Estimated by a model fitted to DFT

At the ML-estimated r2SCAN+rVV10 level, a CuAl (001) [C2/m]/ZrGe2 (010) [Cmcm] stack shows a work of separation of 2.7 J m⁻². At the ML-estimated r2SCAN+rVV10 level, a MgB2 (10-10) [P6/mmm]/TaO2 (101) [P42/mnm] stack shows a work of separation of 3.1 J m⁻². At the ML-estimated r2SCAN+rVV10 level, a ScAlN2 (110) [Pmc21] [wurtzite (10-10)]/CsPbF3 (110) [Pm-3m] stack shows a work of separation of 1.1 J m⁻². According to ML-estimated r2SCAN+rVV10, a PtSe2 (0001) [P-3m1]/RbSmS2 (10-11) [R-3m] stack (remark: this method failed a lab check: work of separation) has a work of separation of 0.2 J m⁻².